## Ni2ZrO4 [Cmmm]
ML-r²SCAN+U results
electron effective mass: 1.3 m_e